Within ML-r²SCAN, Sc2In [P63/mmc] is found to have a direction-averaged coefficient of linear thermal expansion (CLTE) at 300 K of 11.6 ppm/°C.
Within ML-r²SCAN+rVV10, bilayer Zr2AsTe2 (remark: this method failed a lab check) is found to have a work of adhesion (W_ad) of 0.359 J m-2.
The (120) surface of Bi2O2(SO3) [Aem2] (from the bulk band edges) was studied in ML-HSE06, where its VBM depth below vacuum equals 6.47 eV.
Within ML-HSE06, Nb9MoO25 [C2] is found to have a hole effective mass of 12.6 mₑ.